A fitted model's guesses for materials that may not exist (not calculations)

With ML-DFT (r2SCAN), we obtain for Ge6 Ni1 Pd1 Pt4 [#38] a ħω_p of 4.53 eV. With ML-DFT (r2SCAN), we obtain for Al9 Cu5 Fe2 Ge2 Zn1 [#8] a ħω_p of 3.21 eV. With ML-DFT (r2SCAN), we obtain for Ag1 Al5 La1 [#123] a ħω_p of 5.25 eV. With ML-DFT (r2SCAN), we obtain for Ag2 Tc12 Y15 Zn1 [#123] a ħω_p of 3.87 eV. With ML-DFT (r2SCAN), we obtain for Au2 Ni2 Si1 Te4 V1 [#99] a plasma energy ħω_p (r2SCAN) of 2.48 eV. Calculations on B6 Nb1 Ta4 [#65] with ML-DFT (r2SCAN) yield a ħω_p of 5.15 eV. With ML-DFT (r2SCAN), we obtain for Au4 Ga3 Sr2 W1 [#115] a ħω_p of 3.41 eV. With ML-r²SCAN+rVV10, we obtain for As4 Ni2 Ti1 Zr1 [#166] a ħω_p of 3.45 eV. With ML-DFT (r2SCAN), we obtain for WNi4Pt4 [I4/mmm] a ħω_p of 4.14 eV. Calculations on Au1 In1 N1 Sc4 [#63] with ML-DFT (r2SCAN) yield a ħω_p of 1.78 eV. With ML-DFT (r2SCAN), we obtain for Ru3Cu7Si4 [C2/m] a ħω_p of 3.60 eV. Calculations on Mg1 Pd5 Sb1 [#123] with ML-DFT (r2SCAN) yield a ħω_p of 4.77 eV. Calculations on LaPdGeSi2 [I4mm] with ML-DFT (r2SCAN) yield a ħω_p of 4.59 eV. Calculations on Ca3 Mg2 Sr1 Zn2 [#141] with ML-DFT (r2SCAN) yield a ħω_p of 3.36 eV. Calculations on Ba1 Mn3 Ru1 [#221] with ML-DFT (r2SCAN) yield a ħω_p of 2.66 eV. With ML-r²SCAN, from the Fermi surface, we obtain for Cs1 N6 Th2 Zr3 [#215] an average plasma frequency of 3.83 eV.